ML estimates for possibly hypothetical materials (not calculations)

formula & space group & theory & predicted band gap [eV] \\
\hline
Bi1 C5 Cr1 Zn1 & P2$_{1}$/c & ML-r²SCAN+U & 0.0 \\